Machine-learning estimates, not calculations

Task: estimate the estimated r2SCAN+rVV10 result for B2 ErMg(100) on orthorhombic BaTiO3(100) (remark: this method failed a lab check: work of separation).
Answer: work of separation 3.2 J/m²

Q: What does estimated r2SCAN+rVV10 give for Fm-3m CaO(100) on P42/mnm GeO2(110)?
A: The work of separation is 0.7 J/m².